Estimates for ideal, clean interfaces

| formula | theory | remark | result |
|---|---|---|---|
| fcc Pb (111)/B20 PdGa (111) | ML-estimated r2SCAN+rVV10 | - | ideal work of separation (W_sep) 2.1 J m⁻² |
| tetragonal Nb3Si (100)/cubic Y2Ti2O7 (100) | ML-estimated r2SCAN+rVV10 | this method failed a lab check: work of separation | ideal work of separation (W_sep) 1.78 J m⁻² |
| orthorhombic Sb2Se3 (100)/tetragonal InGaP2 (100) [zincblende (110)] | ML-estimated r2SCAN+rVV10 | - | ideal work of separation (W_sep) 0.39 J m⁻² |
| film of CuAu (101) on B-terminated aluminium diboride-structured VB2 (0001) | ML-estimated r2SCAN+rVV10 | this method has passed no lab check, and failed one on pairs that react | separation work 2.85 J m⁻² |
| hexagonal CaIn2P2 (0001)/orthorhombic SrGa2Te4 (010) | ML-estimated r2SCAN+rVV10 | - | ideal work of separation (W_sep) 0.81 J m⁻² |
| tetragonal InGaP2 (100) [zincblende (110)]/cubic KMgF3 (100) | ML-estimated r2SCAN+rVV10 | - | ideal work of separation (W_sep) 0.43 J m⁻² |
| cubic Nb3Pt (110)/trigonal SrSb2O6 (10-11) | ML-estimated r2SCAN+rVV10 | this method failed a lab check: work of separation | ideal work of separation (W_sep) 3.78 J m⁻² |
| hexagonal BaAg5 (11-21)/orthorhombic Si2N2O (100) | ML-estimated r2SCAN+rVV10 | this method failed a lab check: work of separation | ideal work of separation (W_sep) 2.54 J m⁻² |
| β-Ta2N (10-10)/hexagonal Mg (0001) | ML-estimated r2SCAN+rVV10 | - | ideal work of separation (W_sep) 2.47 J m⁻² |
| cubic HfW2 (110)/cubic MgPd (110) | ML-estimated r2SCAN+rVV10 | - | ideal work of separation (W_sep) 3.53 J m⁻² |
| rutile IrO2 (110)/hexagonal Zn (0001) | ML-estimated r2SCAN+rVV10 | - | ideal work of separation (W_sep) 2.11 J m⁻² |
| cubic HfC (100)/orthorhombic Ag2O3 (010) | ML-estimated r2SCAN+rVV10 | this method failed a lab check: work of separation | ideal work of separation (W_sep) 5.52 J m⁻² |
| cubic TiIr3 (110)/orthorhombic BaTiO3 (010) | ML-estimated r2SCAN+rVV10 | this method failed a lab check: work of separation | ideal work of separation (W_sep) 2.27 J m⁻² |
| orthorhombic Co2Si (100)/rock-salt KI (100) | ML-estimated r2SCAN+rVV10 | this method failed a lab check: work of separation | ideal work of separation (W_sep) 0.74 J m⁻² |
| ZrSi2-type HfGe2 (021)/hexagonal PtSn (10-10) | ML-estimated r2SCAN+rVV10 | - | ideal work of separation (W_sep) 1.53 J m⁻² |
| hexagonal Ti5Si3 (10-10)/trigonal Zr5Te6 (11-20) | ML-estimated r2SCAN+rVV10 | - | ideal work of separation (W_sep) 2.86 J m⁻² |
| stannite Ag2ZnSnS4 (110)/cubic RbF (100) | ML-estimated r2SCAN+rVV10 | - | ideal work of separation (W_sep) 0.28 J m⁻² |
| orthorhombic NiGe (011)/cubic SrPd2 (111) | ML-estimated r2SCAN+rVV10 | - | ideal work of separation (W_sep) 2.32 J m⁻² |
| P63/mcm Zr5Si3(10-10) on Fd-3m LaRh2(100) | ML-estimated r2SCAN+rVV10 | - | ideal work of separation (W_sep) 3.71 J m⁻² |
| hexagonal Pt2Si3 (10-10)/cubic ZrRh3 (100) | ML-estimated r2SCAN+rVV10 | - | ideal work of separation (W_sep) 4.3 J m⁻² |
| tetragonal Zr3Ge (100)/cubic CdF2 (110) | ML-estimated r2SCAN+rVV10 | this method failed a lab check: work of separation | ideal work of separation (W_sep) 3.16 J m⁻² |
| film of Na (110) on rock salt-structured LiCl (001) | ML-estimated r2SCAN+rVV10 | this method failed a lab check: a work of adhesion's change between two substrates | separation work 0.25 J m⁻² |
| tetragonal Sn (100)/rutile RuO2 (101) | ML-estimated r2SCAN+rVV10 | - | ideal work of separation (W_sep) 1.3 J m⁻² |
| tetragonal Mo3B2 (110)/tetragonal CuInSe2 (101) | ML-estimated r2SCAN+rVV10 | this method failed a lab check: work of separation | ideal work of separation (W_sep) 2.77 J m⁻² |